ML estimates for known or invented materials (not first-principles results).

Calculations on Al5As2SbSe3 [Pmm2, #25] with ML-r2SCAN yield a largest squared thickness coupling factor of 0.4 %.
Calculations on BeCa2Ge2O7 [P-42_1m, #113] with ML-r2SCAN yield a largest squared thickness coupling factor of 0.3 %.
Calculations on InLa3O6 [Cmc2_1, #36] with ML-r2SCAN yield a largest squared thickness coupling factor of 0.4 %.
With ML-r2SCAN+rVV10 and r2SCAN, we obtain for InRaAsS [P3m1] a largest squared thickness coupling factor of 1.4 %.
Calculations on V4Co5As5 [I-4] with ML-r2SCAN yield a largest squared thickness coupling factor of 1.0 %.
With ML-r2SCAN, we obtain for SnCdCu2SeS3 [Cm, #8] a largest squared thickness coupling factor of 0.7 %.
With ML-r2SCAN, we obtain for InSbO4 [I41md] a largest squared thickness coupling factor of 0.1 %.
Calculations on AgGeAsSO4 [I-4] with ML-r2SCAN yield a largest squared thickness coupling factor of 1.8 %.